Machine-learning estimates, not calculations

At the ML-r2SCAN+rVV10 level, a TbMg(110)/bismuth(01-12) stack shows a work of separation of 1.63 J/m².

At the ML-r2SCAN+rVV10 level, a tantalum disilicide (0001)/sodium hydride (100) stack (remark: this method failed a lab check: work of separation) shows a work of separation of 1.26 J/m².

At the ML-r2SCAN+rVV10 level, a chromium(100)/NbIr(110) stack shows a work of separation of 4.27 J/m².

At the ML-r2SCAN+rVV10 level, a calcium oxide (100)/RuGa2(001) stack shows a work of separation of 0.95 J/m².

According to ML-r2SCAN+rVV10, a strontium titanate (100)/cubic germanium telluride (100) stack has a work of separation of 0.6 J/m².

According to ML-r2SCAN+rVV10, a tantalum diarsenide (10-1)/niobium arsenide (001) stack has a work of separation of 3.31 J/m².

According to ML-r2SCAN+rVV10, a LaZn5(10-10)/zinc tin phosphide (110) stack (remark: this method failed a lab check: work of separation) has a work of separation of 2.28 J/m².

At the ML-r2SCAN+rVV10 level, a ditungsten carbide (101)/PtTe(0001) stack shows a work of separation of 2.28 J/m².

At the ML-r2SCAN+rVV10 level, an indium vanadate (010)/hafnium silicate (100) stack shows a work of separation of 2.34 J/m².

At the ML-r2SCAN+rVV10 level, a PrCd(110)/trigonal silica(01-11) stack (remark: this method failed a lab check: work of separation) shows a work of separation of 1.82 J/m².

At the ML-r2SCAN+rVV10 level, a cubic tantalum nitride (100)/gallium(II) sulfide (0001) stack (remark: this method failed a lab check: work of separation) shows a work of separation of 0.99 J/m².

At the ML-r2SCAN+rVV10 level, a zirconium disilicide (021)/barium telluride (100) stack (remark: this method failed a lab check: work of separation) shows a work of separation of 0.55 J/m².